Machine-learning estimates for real and hypothetical materials (not simulated directly):

Nb2O9Se2 (space group P2_1/c, No. 14); ML-r2SCAN meta-GGA; stiffness matrix element C11: 102 GPa
Al3BaGe (space group I4mm, No. 107); ML-r2SCAN meta-GGA; bulk modulus: 55 GPa
V3Al (space group Pm-3n); ML-r2SCAN meta-GGA; F_vib(1000 K): -307 meV atom⁻¹
RbHoF4 (space group P4/mmm); ML-r2SCAN meta-GGA; ΔHf (incl. SOC): -3.77 eV per atom